According to ML-HSE06, wurtz-stannite SnCdCu₂S₄ has an estimated band gap of 1.12 eV. At the ML-HSE06 with spin-orbit coupling level, BiNi₂HfCaSb (space group P4̄m2) shows an estimated band gap of 0.37 eV. At the ML-HSE06 level, Ta₅SiC₄ (space group P1) shows an estimated band gap of 0.00 eV. At the ML-HSE06 level, Bi2CdS4 (space group Fd-3m) shows an estimated band gap of 1.68 eV. At the ML-DD-RSH-CAM with spin-orbit coupling level, the magnesium beryllium mercury sulfide MgBeHg₂S₄ (space group I4̄2m) shows an estimated band gap of 2.62 eV. According to ML-HSE06, Sn₆InCa₇KTe₇O₄₂ (space group P3) has an estimated band gap of 4.33 eV. According to ML-HSE06, Hf₂AsNbS₂ (space group Imm2) has an estimated band gap of 0.00 eV. According to ML-HSE06, the potassium yttrium sulfide K₄Y₆S₅ (space group P6̄2c) has an estimated band gap of 0.00 eV. At the ML-HSE06 level, the calcium cobalt niobium oxide Ca₂CoNbO₆ (space group Cm) shows an estimated band gap of 2.91 eV. At the ML-HSE06 level, InGa2Te3 (space group C2/m) shows an estimated band gap of 1.60 eV. At the ML-HSE06 level, SrCs₂SiO₄ (space group P2₁/m) shows an estimated band gap of 5.24 eV. At the ML-DD-RSH-CAM with spin-orbit coupling level, CuGaO₄B (space group Ccc2) shows an estimated band gap of 5.94 eV. At the ML-HSE06 level, HgAs2S4 (space group P21/c) shows an estimated band gap of 2.38 eV. At the ML-HSE06 level, the nickel iridium oxide NiIrO₄ (space group P2₁/c) shows an estimated band gap of 0.42 eV. According to ML-DD-r2SCANH, MnGeO₃ (space group R3c) has an estimated band gap of 3.21 eV. According to ML-HSE06, Sb3RhS6 (space group R-3) has an estimated band gap of 1.24 eV. According to ML-HSE06, intermetallic Sc₈Ni₂Rh (space group C2/m) has an estimated band gap of 0.00 eV. At the ML-HSE06 level, the zinc iron sulfide Zn₃FeS₄ (space group P3m1) shows an estimated band gap of 2.68 eV. At the ML-G0W0 with spin-orbit coupling level, Rb₇KTe₄Se₈ (space group Cmc2₁) shows an estimated band gap of 1.80 eV. According to ML-HSE06, Bi₂Pr₃CaNaTe₂O₁₃ (space group C2/m) (remark: 4f levels left out) has an estimated band gap of 2.63 eV. According to ML-G0W0 with spin-orbit coupling, BeMgSi₂Sb₄ (space group I4̄) has an estimated band gap of 1.14 eV. According to ML-HSE06, the cesium indium arsenide Cs₉In₅As₈ (space group Ccce) has an estimated band gap of 1.37 eV. At the ML-HSE06 level, Sr3VO4(PO4) (space group R3) shows an estimated band gap of 5.42 eV. According to ML-HSE06, Te₃Se₅O₂ (space group I4mm) has an estimated band gap of 0.67 eV.